Machine-learning estimates for real and hypothetical materials (not calculations).

* La₄Ga₄GeSiTe₈ (space group P4̄): ML-r2SCAN+rVV10 bulk modulus 48.7 GPa